Surrogate-model predictions

crystal  method  work per unit area to separate the interface into two free surfaces [J m⁻²]
film of CaGa₄O₇(201̄) on tin sesquisulfide (001)  ML-predicted r²SCAN+rVV10  0.47